ML-DFT (r2SCAN) predicts that tetragonal Ca2Rh2Mg4P5 (I4/mmm) has a formation energy of -0.95 eV/atom. ML-r2SCAN with HSE06 band edges gives a lanthanum substitutional on tin in orthorhombic SnGe3O8 (Immm) (at the allowed chemical potentials that minimize its formation energy) (remark: further charges may be stable) a formation energy with Fermi level in mid gap of 4.42 eV.